Values estimated by a neural network (not simulated directly)

[ML-HSE06 with spin–orbit coupling] junction between GaAs and Al0.0625Ga0.9375As0.375P0.625 grown on Al0.875Ga0.125P(001) (remark: this method failed a lab check): VBM of GaAs relative to Al0.0625Ga0.9375As0.375P0.625 = 0.46 eV
[ML-DFT-LDA] Sc3Ni6Zn2 [Im-3m, cubic], (211)-oriented surface: γ_surf = 2.09 J m-2
[ML-r2SCAN meta-GGA] BaLi2CaP2 [P2_1, monoclinic]: predicted energy gap = 1.44 eV
[ML-r2SCAN+rVV10] Pm-3m PdCu3(111) on F-43m SiC(110) (remark: this method failed a lab check): W_sep = 3.01 J m-2
[ML-r2SCAN+rVV10 with HSE06 band edges] P-AuBr(001)/zinc-blende ZnTe(110) heterojunction: VBM of AuBr relative to ZnTe = -0.45 eV
[ML-r2SCAN meta-GGA] amorphous Si66Al25Y9 oxynitride with 6% N (remark: a learned potential made the glass): energy of formation per atom = -2.90 eV atom⁻¹
[ML-r2SCAN+rVV10] C9H12ClTi3O4 [P-1]: predicted energy gap = 1.18 eV
[ML-r2SCAN+U] MnInPO4 [Pna21]: effective mass of a hole (m*_h) = 4.3 m₀